Formula; Symmetry; Functional; Modulus of elasticity [GPa]
Sc2CuAl3; P3m1; ML-r2SCAN meta-GGA; 177